Predictions of a model fitted to DFT:

compound & symmetry & system & functional & percentage contribution of tunneling to thermal conductivity \\
\hline
monoclinic ordered K$_{0.5}$Na$_{0.5}$OH & P2$_1$/m & at 300 K & ML-r2SCAN meta-GGA & 24.6 \\
SnSiO3 & Pbcn & at 300 K & ML-r2SCAN+U & 19.4 \\
tetragonal ordered Mg$_{0.5}$Hg$_{0.5}$Te & I$\bar{4}$2d & at 300 K & ML-r2SCAN+rVV10 & 12.6 \\
cubic WRu$_2$Lu$_2$O$_{10}$ & Fd$\bar{3}$m & at 300 K & ML-r2SCAN meta-GGA & 17.4 \\
monoclinic Mg$_2$SiBP$_5$ & P2$_1$ & at 300 K & ML-r2SCAN meta-GGA & 2.3 \\
Ca2BeWO6 & P21/c & at 300 K & ML-r2SCAN+U & 12.1 \\
trigonal PdAs$_2$O$_6$ & P$\bar{3}$1m & at 300 K & ML-r2SCAN meta-GGA & 1.1 \\
trigonal Zr$_2$La$_2$O$_7$ & P$\bar{3}$m1 & at 300 K & ML-r2SCAN meta-GGA & 24.8 \\